A fitted model's guesses for known or invented materials (not simulated directly)

According to ML-DFT-r2SCAN, the (001) surface of BaPt(PO4)2 [C2/m] has a specific surface energy of 0.83 J m-2.
According to ML-DFT-r2SCAN, the (201) surface of TaPCu<sub>2</sub> [Pmmn, orthorhombic] has a specific surface energy of 1.53 J m-2.